Machine-learning estimates, not calculations

Calculations on Ta5Si3(110)/trigonal GeO2(01-11) with ML-estimated r2SCAN+rVV10 (remark: this method failed a lab check: work of separation) yield a work of separation of 3.7 J/m².